Machine-learning estimates, not calculations

crystal  system  method  remark  ε(-3/-5) measured down from the conduction band edge [eV]
hexagonal La2O3  In substituting for La and Ge substituting for La on neighbouring sites  ML-predicted HSE06  shallow levels aren't counted  0.43